Predictions of a model fitted to DFT for real and hypothetical materials:

ML-r2SCAN+U predicts that BaRa3Mn2P2O12 (I4/mmm) has a hole effective mass m_h* of 2.50 m_e. ML-r2SCAN+rVV10 predicts that C8H7BaCoO5 (P-1) has a hole effective mass m_h* of 20.3 m_e.